Surrogate-model predictions

1. orthorhombic barium metaplumbate (100)/cubic iron monosilicide (110) interface: estimated r²SCAN+rVV10 interface separation energy 3.32 J/m^2
2. β-Mo2N(100)/hexagonal technetium(10-10) interface: estimated r²SCAN+rVV10 interface separation energy 4.29 J/m^2
3. Mo(110) on BaO(001) (rock salt structure): estimated r²SCAN+rVV10 (remark: this method failed a lab check: a work of adhesion's change between two substrates) work of interfacial separation per unit area 1.36 J/m^2
4. cubic Pd13Te3(111)/tetragonal CoPt(101) interface: estimated r²SCAN+rVV10 interface separation energy 2.79 J/m^2
5. tetragonal Ta4N5(001)/cubic LiZn(100) interface: estimated r²SCAN+rVV10 interface separation energy 1.64 J/m^2
6. Fm-3m Cu(100) on P21/c ZnAs2(010): estimated r²SCAN+rVV10 (remark: this method failed a lab check: work of separation) interface separation energy 1.47 J/m^2
7. tetragonal thorium oxysulfide (001)/orthorhombic strontium pyroniobate (010) interface: estimated r²SCAN+rVV10 interface separation energy 0.7 J/m^2
8. I4/mcm Ni2B(101) on P6/mmm YSi2(10-10): estimated r²SCAN+rVV10 interface separation energy 4.18 J/m^2
9. P6/mmm LaGa2(10-11) on Pm-3m TbZn(110): estimated r²SCAN+rVV10 interface separation energy 1.98 J/m^2
10. tetragonal copper dialuminide (101)/CdSb-type zinc monoarsenide (010) interface: estimated r²SCAN+rVV10 (remark: this method failed a lab check: work of separation) interface separation energy 1.46 J/m^2
11. Pm-3m VTc(110) on I-42d CuGaS2(110): estimated r²SCAN+rVV10 (remark: this method failed a lab check: work of separation) interface separation energy 2.6 J/m^2
12. hexagonal tantalum disilicide (10-10)/rhombohedral NaHoS2(10-14) interface: estimated r²SCAN+rVV10 (remark: this method failed a lab check: work of separation) interface separation energy 1.27 J/m^2
13. L12 VIr3(110)/monoclinic ditellurium pentoxide (001) interface: estimated r²SCAN+rVV10 (remark: this method failed a lab check: work of separation) interface separation energy 2.81 J/m^2
14. MAX-phase Zr2InN(0001)/hexagonal LaZn5(11-21) interface: estimated r²SCAN+rVV10 interface separation energy 3 J/m^2
15. P63/mmc Ta3AlC2(0001) on I4/mmm TiAl3(112): estimated r²SCAN+rVV10 interface separation energy 4.25 J/m^2
16. tantalum nitride (10-10) (P-62m)/cubic niobium-tin(110) interface: estimated r²SCAN+rVV10 interface separation energy 4.78 J/m^2
17. potassium(110) in contact with VSi-terminated A15-structured trivanadium silicide (001): estimated r²SCAN+rVV10 (remark: this method has passed no lab check, and failed one on pairs that react) work of interfacial separation per unit area 1.1 J/m^2
18. cubic YZn(110)/tetragonal lithium cyanamide (101) interface: estimated r²SCAN+rVV10 (remark: this method failed a lab check: work of separation) interface separation energy 0.83 J/m^2
19. trigonal tantalum hemicarbide (0001)/cubic Cu3Au(111) interface: estimated r²SCAN+rVV10 interface separation energy 4.23 J/m^2
20. cubic scandium trialuminide (110)/tetragonal Mn2Au(110) interface: estimated r²SCAN+rVV10 interface separation energy 2.5 J/m^2
21. P3221 SiO2(01-11) on Ibam Ba2ZnBi2(010): estimated r²SCAN+rVV10 interface separation energy 1.05 J/m^2
22. hexagonal scandium diboride (0001)/hexagonal dihafnium sulfide (0001) interface: estimated r²SCAN+rVV10 interface separation energy 7.15 J/m^2
23. I4/mmm K2HgO2(001) on I4mm BaSrTi2O6(110) [perovskite (100)]: estimated r²SCAN+rVV10 interface separation energy 1.88 J/m^2
24. rhombohedral diyttrium carbide (0001)/L12 VIr3(111) interface: estimated r²SCAN+rVV10 interface separation energy 3.87 J/m^2